Estimates, from a fitted model

# ML-estimated elastic constant C44 [GPa]; ML-estimated melting temperature [K]; ML-estimated bulk modulus B [gigapascals]
GeC (space group P63mc): 146 1992 197
Cd2Si: 33.2 854 63
Dy4Al6Mo4O23: 83 1921 174
H0.85Al0.15: 3.07 160 4.47
Hf0.89Y0.11O1.909: 72 2470 190
GaCo2Rh: 103 1426 203
Al1.88B0.1Ca0.12Fe0.47Mn2.43O12Si3: 93 1671 177
Fe0.45Mn0.55: 133 1478 122